## amorphous Mo43Zr40La17 oxide
ML-r2SCAN with HSE06's shift results
remark: a learned potential made the glass; this method failed a lab check
predicted Tauc gap: 4.10 eV

## amorphous Ta2O5-TiO2-SiO2 (37.9 mol% Ta2O5 and 12.4 mol% SiO2, balance TiO2)
ML-r2SCAN with HSE06's shift results
remark: a learned potential made the glass; this method failed a lab check
predicted Tauc gap: 4.35 eV

## amorphous Ga53Zr25Ti22 oxide
ML-r2SCAN with HSE06's shift results
remark: a learned potential made the glass; this method failed a lab check
predicted Tauc gap: 4.41 eV

## amorphous Al45Nb32Hf23 oxide
ML-r2SCAN with HSE06's shift results
remark: a learned potential made the glass; this method failed a lab check
predicted Tauc gap: 4.40 eV

## amorphous Ga76Al18As6
ML-r2SCAN with HSE06's shift results
remark: a learned potential made the glass; this method failed a lab check
predicted Tauc gap: 1.34 eV

## amorphous Ta2O5-Al2O3-ZrO2 (36.1 mol% ZrO2 and 23.8 mol% Al2O3, balance Ta2O5)
ML-r2SCAN with HSE06's shift results
remark: a learned potential made the glass; this method failed a lab check
predicted Tauc gap: 4.86 eV

## amorphous Te40Ga37Sb14Se9
ML-r2SCAN with HSE06's shift results
remark: a learned potential made the glass; this method failed a lab check
predicted Tauc gap: 0.91 eV

## amorphous Si42Ti27B20Mo11 oxide
ML-r2SCAN with HSE06's shift results
remark: a learned potential made the glass; this method failed a lab check
predicted Tauc gap: 4.49 eV

## amorphous Ta2O5/HfO2-doped ZrO2 (17 mol% Ta2O5 and 5.8 mol% HfO2)
ML-r2SCAN with HSE06's shift results
remark: a learned potential made the glass; this method failed a lab check
predicted Tauc gap: 4.87 eV

## amorphous Ta2O5/La2O3-doped Al2O3 (12 mol% Ta2O5 and 10 mol% La2O3)
ML-r2SCAN with HSE06's shift results
remark: a learned potential made the glass; this method failed a lab check
predicted Tauc gap: 5.43 eV

## amorphous Ta2O5-ZnO (27.6 mol% ZnO, balance Ta2O5)
ML-r2SCAN with HSE06's shift results
remark: a learned potential made the glass; this method failed a lab check
predicted Tauc gap: 4.68 eV

## amorphous H62B27Ca11 oxynitride with 19% N
ML-r2SCAN with HSE06's shift results
remark: a learned potential made the glass; this method failed a lab check
predicted Tauc gap: 6.03 eV

## amorphous Mo51Hf41B8 oxide
ML-r2SCAN with HSE06's shift results
remark: a learned potential made the glass; this method failed a lab check
predicted Tauc gap: 4.05 eV

## amorphous TiO2-B2O3 (32.5 mol% B2O3, balance TiO2)
ML-r2SCAN with HSE06's shift results
remark: a learned potential made the glass; this method failed a lab check
predicted Tauc gap: 4.22 eV

## amorphous Y90Si10 oxide
ML-r2SCAN with HSE06's shift results
remark: a learned potential made the glass; this method failed a lab check
predicted Tauc gap: 5.36 eV

## amorphous Lu33Se29Te20Si18
ML-r2SCAN with HSE06's shift results
remark: a learned potential made the glass; this method failed a lab check
predicted Tauc gap: 1.86 eV

## amorphous Ti59Si26W15 oxide
ML-r2SCAN with HSE06's shift results
remark: a learned potential made the glass; this method failed a lab check
predicted Tauc gap: 4.17 eV

## amorphous Y89Si11 oxynitride with 43% N
ML-r2SCAN with HSE06's shift results
remark: a learned potential made the glass; this method failed a lab check
predicted Tauc gap: 3.27 eV

## amorphous Si82Hf18 oxide
ML-r2SCAN with HSE06's shift results
remark: a learned potential made the glass; this method failed a lab check
predicted Tauc gap: 6.47 eV

## amorphous GeO2-PbO-ZnO (22 mol% PbO and 20 mol% ZnO, balance GeO2)
ML-r2SCAN with HSE06's shift results
remark: a learned potential made the glass; this method failed a lab check
predicted Tauc gap: 3.85 eV

## amorphous Nb2O5-Al2O3-MgO (26.8 mol% Al2O3 and 21.4 mol% MgO, balance Nb2O5)
ML-r2SCAN with HSE06's shift results
remark: a learned potential made the glass; this method failed a lab check
predicted Tauc gap: 4.34 eV

## amorphous SnO2-In2O3-WO3 (19.1 mol% WO3 and 12.4 mol% In2O3, balance SnO2)
ML-r2SCAN with HSE06's shift results
remark: a learned potential made the glass; this method failed a lab check
predicted Tauc gap: 3.13 eV

## amorphous Hf79B11Ca10 oxide
ML-r2SCAN with HSE06's shift results
remark: a learned potential made the glass; this method failed a lab check
predicted Tauc gap: 5.58 eV

## amorphous Se83Sb10As7
ML-r2SCAN with HSE06's shift results
remark: a learned potential made the glass; this method failed a lab check
predicted Tauc gap: 1.34 eV